Estimated by a model fitted to DFT

monoclinic HfO₂ (P2₁/c, no. 14), Se_O-Mo_Hf complex; ML-predicted HSE06; binding energy E_b ((Mo_Hf–Se_O) (q = +2) from Mo_Hf (q = +2) + Se_O (q = 0), energy released on pairing) 0.52 eV
wurtzite GaN (P6₃mc, no. 186), Nᵢ-F_N complex; ML-predicted HSE06 (remark: shallow levels aren't counted); (+/-) defect level above the top of the valence band 3.08 eV